| crystal | space group | functional | universal anisotropy index |
|---|---|---|---|
| Nb$_4$Rh$_4$O$_{11}$ | Pm | ML-r2SCAN | 1.07 |
| Nd$_3$ZrSc$_3$NbC$_3$N$_3$ | P1 | ML-r2SCAN | 0.168 |
| BaNaCrTe3 | P21/m | ML-r2SCAN+rVV10 | 0.97 |
| CsYSeS | P2$_1$/m | ML-r2SCAN+rVV10 | 0.65 |
| Be(NO$_3$)$_2$·4H$_2$O | I$\bar{4}$2d | ML-r2SCAN+rVV10 | 1.65 |
| NaHf$_2$TiSi | R32 | ML-r2SCAN | 1.42 |
| lithium lanthanum tetraphosphate (LiLaP$_4$O$_{12}$) | C2/c | ML-r2SCAN | 0.72 |
| Ga$_2$MnGe$_2$ | C2/m | ML-r2SCAN | 0.93 |
| CsPd$_2$Sb | P1 | ML-r2SCAN | 1.75 |
| MnSc$_6$Si$_2$ | P$\bar{6}$2m | ML-r2SCAN | 0.51 |
| CaPd$_3$Se$_6$ | P6$_3$/mcm | ML-r2SCAN | 1.39 |
| C$_5$H$_5$CuSb$_3$O$_5$ | C2/c | ML-r2SCAN+rVV10 | 3.7 |
| Y$_2$Mn$_3$Nb$_2$Co$_3$Ir$_4$ | C2/m | ML-r2SCAN | 0.55 |
| barium selenate (BaSeO$_4$) | Pm | ML-r2SCAN | 0.98 |
| La6GaBiO12 | Cmcm | ML-r2SCAN+rVV10 | 0.45 |
| Ba$_4$GeGa | Pnma | ML-r2SCAN+rVV10 | 0.66 |
| Nb14Ga3Mo7 | I41/acd | ML-r2SCAN | 0.239 |
| S$_{27}$H$_{34}$As$_6$RuSi$_3$ | R3 | ML-r2SCAN+rVV10 | 0.95 |
| Ca$_2$Ag$_2$In | C2/c | ML-r2SCAN | 0.74 |
| Ba2Ac12Sc15Co2Te9 | P-3m1 | ML-r2SCAN+rVV10 | 0.66 |
| Ba$_5$MnAl$_{12}$O$_{26}$ | R$\bar{3}$c | ML-r2SCAN+U | 0.237 |
| HfCo4Sn6 | I-42m | ML-r2SCAN | 0.51 |
| NaMg$_8$Ag$_2$P$_{12}$Ir$_{14}$ | Im$\bar{3}$m | ML-r2SCAN | 0.147 |
| PtTa$_2$PdB$_4$ | P$\bar{3}$m1 | ML-r2SCAN | 0.43 |